Within an ML model of the study of a defect (r2SCAN, against HSE06's band edges), a substitutional Ti impurity at the Ga site in triclinic ZnGa3ON3 in P1 (remark: further charges may be stable) is found to have a defect's formation energy in mid-gap, under the growth that favours it of 0.2 eV.
Within ML-r2SCAN+rVV10 with HSE06 band edges, an O-on-Li antisite in rhombohedral LiTaWO6 in R3 (in the growth environment that most promotes this defect) (remark: further charges may be stable) is found to have a formation energy with Fermi level in mid gap of 1.9 eV.
Within ML-r2SCAN+rVV10 with HSE06 band edges, Hg on S's site in Cs2HgCd2Te3S in C2 (in the growth that favours it most) (remark: further charges may be stable) is found to have a formation energy with Fermi level in mid gap of 1.4 eV.
Within ML-r2SCAN with HSE06 band edges, a substitutional Li impurity at the Zn site in triclinic Ag2CdZn3Ga2S8 in P1 (in the growth environment that most promotes this defect) (remark: further charges may be stable) is found to have a formation energy with Fermi level in mid gap of 0.0 eV.
Within ML-r2SCAN with HSE06 band edges, a substitutional S impurity at the O site in rhombohedral BaC2O2N2 in R-3c (in the growth environment that most promotes this defect) (remark: further charges may be stable) is found to have a formation energy with Fermi level in mid gap of 1.2 eV.
A substitutional Ba impurity at the Au site in orthorhombic Ag2AuSbS4 in Pmn2_1 (in the growth environment that most promotes this defect) was studied in ML-r2SCAN+rVV10 with HSE06 band edges (remark: further charges may be stable), where its formation energy with Fermi level in mid gap equals 1.4 eV.
A substitutional Cl impurity at the O site in triclinic HfZr3O8 in P1 (in the growth environment that most promotes this defect) was studied in ML-r2SCAN with HSE06 band edges (remark: further charges may be stable), where its formation energy with Fermi level in mid gap equals 1.0 eV.
Cl on O's site in ZnCO3 in R-3c (in the growth that favours it most) was studied in ML-r2SCAN with HSE06 band edges (remark: further charges may be stable), where its formation energy with Fermi level in mid gap equals 3.3 eV.